Q: What does ML-r²SCAN give for hexagonal Ca13Yb4Au39 in P-6m2?
A: The shear modulus of elasticity is 22.5 GPa.